{"formula": "intermetallic Zr2V3Cr", "sg": "R-3m", "xc": "ML-r2SCAN meta-GGA", "ρλ along the worst axis [×10⁻¹⁶ Ω m²]": 15.3}
{"formula": "intermetallic CaYCo", "sg": "Pnma", "xc": "ML-r2SCAN meta-GGA", "ρλ along the worst axis [×10⁻¹⁶ Ω m²]": 78}
{"formula": "intermetallic Mn2Cu3Zn4", "sg": "C2/m", "xc": "ML-r2SCAN meta-GGA", "ρλ along the worst axis [×10⁻¹⁶ Ω m²]": 18.2}
{"formula": "intermetallic NiPd5", "sg": "P-3", "xc": "ML-r2SCAN meta-GGA", "ρλ along the worst axis [×10⁻¹⁶ Ω m²]": 11.0}
{"formula": "intermetallic Y3Co6NiRh", "sg": "R3m", "xc": "ML-r2SCAN meta-GGA", "ρλ along the worst axis [×10⁻¹⁶ Ω m²]": 26.9}
{"formula": "Ti2BAl3", "sg": "P63/mmc", "xc": "ML-r2SCAN meta-GGA", "ρλ along the worst axis [×10⁻¹⁶ Ω m²]": 32.3}
{"formula": "hafnium vanadium germanide (Hf2VGe2)", "sg": "P4/mbm", "xc": "ML-r2SCAN meta-GGA", "ρλ along the worst axis [×10⁻¹⁶ Ω m²]": 40.6}
{"formula": "FeCo2Al8", "sg": "Immm", "xc": "ML-r2SCAN meta-GGA", "ρλ along the worst axis [×10⁻¹⁶ Ω m²]": 58}